Estimates from a network trained on simulations

## Ga<sub>2</sub>O<sub>3</sub>–MgO–WO<sub>3</sub> glass (60 mol% Ga<sub>2</sub>O<sub>3</sub>, 24 mol% MgO, 16 mol% WO<sub>3</sub>)
ML-r²SCAN+rVV10 results
remark: a learned potential made the glass
formation energy E<sub>f</sub>: -2.15 eV/atom

## Zr<sub>95</sub>W<sub>5</sub> glass (at.%, mass density 2.439 g cm⁻³)
ML-r²SCAN+rVV10 results
remark: a learned potential made the glass
formation energy E<sub>f</sub>: 0.23 eV/atom

## Fe<sub>34</sub>Zr<sub>16</sub>As<sub>26</sub>P<sub>24</sub> glass (at.%)
ML-DFT-r2SCAN results
remark: a learned potential made the glass
formation energy E<sub>f</sub>: -0.37 eV/atom

## Mo<sub>38</sub>H<sub>62</sub> glass (at.%, mass density 1.654 g cm⁻³)
ML-r²SCAN+rVV10 results
remark: a learned potential made the glass
formation energy E<sub>f</sub>: 0.11 eV/atom

## SiO<sub>2</sub>–MgO–In<sub>2</sub>O<sub>3</sub> glass (91.3 mol% SiO<sub>2</sub>, 6.2 mol% MgO, 2.6 mol% In<sub>2</sub>O<sub>3</sub>)
ML-r²SCAN+rVV10 results
remark: a learned potential made the glass
formation energy E<sub>f</sub>: -2.89 eV/atom

## Al<sub>0.87</sub>Si<sub>0.13</sub>O<sub>1.3</sub>N<sub>0.18</sub> glass
ML-r²SCAN+rVV10 results
remark: a learned potential made the glass
formation energy E<sub>f</sub>: -2.93 eV/atom

## Co<sub>47</sub>Mo<sub>7</sub>B<sub>20</sub>P<sub>26</sub> glass (at.%)
ML-DFT-r2SCAN results
remark: a learned potential made the glass
formation energy E<sub>f</sub>: -0.18 eV/atom

## W<sub>58</sub>B<sub>12</sub>P<sub>30</sub> glass (at.%)
ML-DFT-r2SCAN results
remark: a learned potential made the glass
formation energy E<sub>f</sub>: 0.04 eV/atom

## amorphous Sb36Bi26Se38
ML-r²SCAN+rVV10 results
remark: a learned potential made the glass
formation energy E<sub>f</sub>: -0.15 eV/atom

## In<sub>2</sub>O<sub>3</sub>–SnO<sub>2</sub>–WO<sub>3</sub>–Ta<sub>2</sub>O<sub>5</sub> glass (56.1 mol% In<sub>2</sub>O<sub>3</sub>, 19.5 mol% SnO<sub>2</sub>, 17.9 mol% WO<sub>3</sub>, 6.5 mol% Ta<sub>2</sub>O<sub>5</sub>)
ML-r²SCAN+rVV10 results
remark: a learned potential made the glass
formation energy E<sub>f</sub>: -1.98 eV/atom

## Nb<sub>40</sub>Sn<sub>23</sub>Ge<sub>37</sub> glass (at.%)
ML-r²SCAN+rVV10 results
remark: a learned potential made the glass
formation energy E<sub>f</sub>: -0.01 eV/atom

## Ga<sub>18</sub>Si<sub>39</sub>Te<sub>43</sub> glass (at.%)
ML-r²SCAN+rVV10 results
remark: a learned potential made the glass
formation energy E<sub>f</sub>: -0.01 eV/atom

## amorphous Ti32Ba28Zr27Nb13 oxide
ML-r²SCAN+rVV10 results
remark: a learned potential made the glass
formation energy E<sub>f</sub>: -3.40 eV/atom

## TiO<sub>2</sub>–CaO glass (66 mol% TiO<sub>2</sub>, 34 mol% CaO)
ML-r²SCAN+rVV10 results
remark: a learned potential made the glass
formation energy E<sub>f</sub>: -3.37 eV/atom

## SiO<sub>2</sub>–TiO<sub>2</sub>–SrO glass (48 mol% SiO<sub>2</sub>, 33 mol% TiO<sub>2</sub>, 19 mol% SrO)
ML-r²SCAN+rVV10 results
remark: a learned potential made the glass
formation energy E<sub>f</sub>: -3.17 eV/atom

## Ta<sub>2</sub>O<sub>5</sub>–B<sub>2</sub>O<sub>3</sub> glass (63 mol% Ta<sub>2</sub>O<sub>5</sub>, 37 mol% B<sub>2</sub>O<sub>3</sub>)
ML-r²SCAN+rVV10 results
remark: a learned potential made the glass
formation energy E<sub>f</sub>: -2.85 eV/atom

## amorphous Si42C34Nb24 oxide
ML-r²SCAN+rVV10 results
remark: a learned potential made the glass
formation energy E<sub>f</sub>: -2.67 eV/atom

## In<sub>2</sub>O<sub>3</sub>-ZnO-SnO<sub>2</sub> glass (molar ratio 36.1:32.7:31.3)
ML-r²SCAN+rVV10 results
remark: a learned potential made the glass
formation energy E<sub>f</sub>: -1.73 eV/atom

## Cu<sub>43</sub>Zr<sub>8</sub>Si<sub>18</sub>B<sub>31</sub> glass (at.%)
ML-DFT-r2SCAN results
remark: a learned potential made the glass
formation energy E<sub>f</sub>: -0.02 eV/atom

## Sb<sub>47</sub>Te<sub>22</sub>S<sub>31</sub> glass (at.%)
ML-r²SCAN+rVV10 results
remark: a learned potential made the glass
formation energy E<sub>f</sub>: -0.07 eV/atom

## TeO<sub>2</sub>–WO<sub>3</sub>–Y<sub>2</sub>O<sub>3</sub> glass (44.7 mol% TeO<sub>2</sub>, 43.6 mol% WO<sub>3</sub>, 11.7 mol% Y<sub>2</sub>O<sub>3</sub>)
ML-r²SCAN+rVV10 results
remark: a learned potential made the glass
formation energy E<sub>f</sub>: -2.15 eV/atom

## Al<sub>2</sub>O<sub>3</sub>–HfO<sub>2</sub>–MgO–Nb<sub>2</sub>O<sub>5</sub> glass (28.1 mol% Al<sub>2</sub>O<sub>3</sub>, 41.8 mol% HfO<sub>2</sub>, 27.5 mol% MgO, 2.6 mol% Nb<sub>2</sub>O<sub>5</sub>)
ML-r²SCAN+rVV10 results
remark: a learned potential made the glass
formation energy E<sub>f</sub>: -3.34 eV/atom

## amorphous Hf85Sc9Si6 oxynitride with 50% N
ML-r²SCAN+rVV10 results
remark: a learned potential made the glass
formation energy E<sub>f</sub>: -2.66 eV/atom

## amorphous Sb45Si10Te45
ML-r²SCAN+rVV10 results
remark: a learned potential made the glass
formation energy E<sub>f</sub>: 0.05 eV/atom

## amorphous Si14Sb11As9Sn66
ML-r²SCAN+rVV10 results
remark: a learned potential made the glass
formation energy E<sub>f</sub>: 0.15 eV/atom

## In<sub>2</sub>O<sub>3</sub>–Ga<sub>2</sub>O<sub>3</sub>–GeO<sub>2</sub>–MgO glass (29.7 mol% In<sub>2</sub>O<sub>3</sub>, 15.2 mol% Ga<sub>2</sub>O<sub>3</sub>, 27.5 mol% GeO<sub>2</sub>, 27.5 mol% MgO)
ML-r²SCAN+rVV10 results
remark: a learned potential made the glass
formation energy E<sub>f</sub>: -2.01 eV/atom

## ZrO<sub>2</sub>–SiO<sub>2</sub> glass (66 mol% ZrO<sub>2</sub>, 34 mol% SiO<sub>2</sub>)
ML-r²SCAN+rVV10 results
remark: a learned potential made the glass
formation energy E<sub>f</sub>: -3.40 eV/atom

## SiO<sub>2</sub>–B<sub>2</sub>O<sub>3</sub>–BaO–CaO glass (69.7 mol% SiO<sub>2</sub>, 12.4 mol% B<sub>2</sub>O<sub>3</sub>, 10.1 mol% BaO, 7.9 mol% CaO)
ML-r²SCAN+rVV10 results
remark: a learned potential made the glass
formation energy E<sub>f</sub>: -2.95 eV/atom

## Nb<sub>2</sub>O<sub>5</sub>–PbO glass (56.2 mol% Nb<sub>2</sub>O<sub>5</sub>, 43.8 mol% PbO)
ML-r²SCAN+rVV10 results
remark: a learned potential made the glass
formation energy E<sub>f</sub>: -2.59 eV/atom

## Al<sub>2</sub>O<sub>3</sub>–Nb<sub>2</sub>O<sub>5</sub>–SiO<sub>2</sub> glass (53.6 mol% Al<sub>2</sub>O<sub>3</sub>, 28.2 mol% Nb<sub>2</sub>O<sub>5</sub>, 18.2 mol% SiO<sub>2</sub>)
ML-r²SCAN+rVV10 results
remark: a learned potential made the glass
formation energy E<sub>f</sub>: -3.04 eV/atom

## ZrO<sub>2</sub>–SiO<sub>2</sub> glass (63 mol% ZrO<sub>2</sub>, 37 mol% SiO<sub>2</sub>)
ML-r²SCAN+rVV10 results
remark: a learned potential made the glass
formation energy E<sub>f</sub>: -3.37 eV/atom

## Mo<sub>74</sub>B<sub>26</sub> glass (at.%)
ML-DFT-r2SCAN results
remark: a learned potential made the glass
formation energy E<sub>f</sub>: 0.06 eV/atom